Rough figures, taken from calculations and perturbed at random

approximate r²SCAN run on CaF2 (Fm-3m), Al migration by the interstitial mechanism, fluorite-type, charge +3 (remark: 2 of the search's elastic bands or relaxations gave no result, which could hide a lower path) finished: migration barrier (in all three dimensions) = 2.48 eV
approximate HSE06 run on AlAs, Ru_i migration, doubly positive (remark: At the highest saddle the closed shell isn't the lowest electronic state; If the spin changes on the way, to 2 unpaired electrons, the barrier in r2SCAN in the smaller cell could be as low as 2.23 eV; If the spin changes on the way, to 4 unpaired electrons, the barrier in r2SCAN could be as low as 2.14 eV; If the spin changes on the way, to 4 unpaired electrons, the barrier in HSE06 could be as low as 2.14 eV) finished: migration barrier (in all three dimensions) = 2.46 eV